Within ML-r2SCAN, the interface between Ir$_{3}$Au and amorphous Al$_{2}$O$_{3}$ (remark: a learned potential made the glass) is found to have a W$_{sep}$ (unrelaxed) of 0.90 J/m².
the interface between CoTi and amorphous HfO$_{2}$ was studied in ML-r2SCAN (remark: a learned potential made the glass), where its W$_{sep}$ (unrelaxed) equals 3.41 J/m².
Within ML-r2SCAN, the interface between Fe$_{3}$Al and amorphous HfSiO$_{4}$ (remark: a learned potential made the glass) is found to have a W$_{sep}$ (unrelaxed) of 1.37 J/m².
Within ML-r2SCAN, Mn3Ir on amorphous Al2O3 (remark: a learned potential made the glass) is found to have a W$_{sep}$ (unrelaxed) of 1.96 J/m².
the interface between largely disordered Tl$_{3}$Ti and amorphous SiO$_{2}$ was studied in ML-r2SCAN (remark: a learned potential made the glass), where its W$_{sep}$ (unrelaxed) equals 0.43 J/m².
the interface between largely disordered Sc$_{3}$V and amorphous ZrO$_{2}$ was studied in ML-r2SCAN (remark: a learned potential made the glass), where its W$_{sep}$ (unrelaxed) equals 5.13 J/m².
the interface between crystalline V$_{3}$Al and amorphous HfSiO$_{4}$ was studied in ML-r2SCAN (remark: a learned potential made the glass), where its W$_{sep}$ (unrelaxed) equals 2.23 J/m².
the interface between crystalline PtScN$_{2}$ and amorphous Al$_{2}$O$_{3}$ was studied in ML-r2SCAN (remark: a learned potential made the glass), where its W$_{sep}$ (unrelaxed) equals 1.89 J/m².
Within ML-r2SCAN, the interface between IrV and amorphous ZrO$_{2}$ (remark: a learned potential made the glass) is found to have a W$_{sep}$ (unrelaxed) of 3.32 J/m².
Within ML-r2SCAN, the interface between crystalline SiYN$_{2}$ and amorphous ZrO$_{2}$ (remark: a learned potential made the glass) is found to have a W$_{sep}$ (unrelaxed) of 3.11 J/m².
Within ML-r2SCAN, the interface between Pd$_{3}$Zr and amorphous Al$_{2}$O$_{3}$ (remark: a learned potential made the glass) is found to have a W$_{sep}$ (unrelaxed) of 1.59 J/m².
the interface between crystalline Ru$_{3}$Nb and amorphous HfSiO$_{4}$ was studied in ML-r2SCAN (remark: a learned potential made the glass), where its W$_{sep}$ (unrelaxed) equals 1.70 J/m².